Approximate values from a learned model

Al$_{0.625}$Ga$_{0.375}$As$_{0.9375}$P$_{0.0625}$/GaAsP (P fraction 0.4375) grown on GaAs(110)
functional: ML-HSE06 with spin–orbit coupling
remark: this method failed a lab check
conduction-band offset (GaAs$_{0.5625}$P$_{0.4375}$ minus Al$_{0.625}$Ga$_{0.375}$As$_{0.9375}$P$_{0.0625}$): -0.12 eV

InGaAs (In fraction 0.1875)/In$_{0.3125}$Al$_{0.3125}$Ga$_{0.375}$P grown on In$_{0.1875}$Ga$_{0.8125}$P(001)
functional: ML-HSE06 with spin–orbit coupling
remark: this method failed a lab check
conduction-band offset (In$_{0.3125}$Al$_{0.3125}$Ga$_{0.375}$P minus In$_{0.1875}$Ga$_{0.8125}$As): 0.22 eV

InGaSb (In fraction 0.3125)/InP grown on InP(001)
functional: ML-HSE06 with spin–orbit coupling
remark: this method failed a lab check
conduction-band offset (InP minus In$_{0.3125}$Ga$_{0.6875}$Sb): -0.34 eV

InAs/In$_{0.4375}$Al$_{0.375}$Ga$_{0.1875}$As grown on GaSb(001)
functional: ML-HSE06 with spin–orbit coupling
remark: this method failed a lab check
conduction-band offset (In$_{0.4375}$Al$_{0.375}$Ga$_{0.1875}$As minus InAs): 0.47 eV